According to ML-r2SCAN meta-GGA, the (111) surface of Ag2FeAl in Fm-3m has a surface energy γ of 1.21 J/m². At the ML-r2SCAN+rVV10 level, amorphous (La2O3)0.282(SiO2)0.564(PbO)0.154 (remark: a learned potential made the glass) shows a modulus of elasticity of 68 GPa.